Estimates for ideal, clean interfaces

Calculations on cubic LaSb(100) grown on tetragonal Hf₃Si₂(100) with ML-r2SCAN+rVV10 yield a work of separation of 1.8 J/m². With ML-r2SCAN+rVV10, we obtain for Pm-3m MgPd(111) on P-3m1 Ni2In3(01-11) a work of separation of 2.4 J/m². Calculations on cubic LaNi₂(100) grown on monoclinic TaON(100) with ML-r2SCAN+rVV10 (remark: this method failed a lab check: work of separation) yield a work of separation of 2 J/m². Calculations on face-centered cubic Rh(111) grown on monoclinic Pd₅B₂(201) with ML-r2SCAN+rVV10 yield a work of separation of 3.8 J/m².